{"compound": "AgAlGeS4", "space_group": "I-4, no. 82", "system": "nickel substituting for aluminum", "method": "ML-DD-RSH-CAM", "remark": "further charges may be stable", "transition level ε(0/-) measured from the VBM [eV]": 1.16}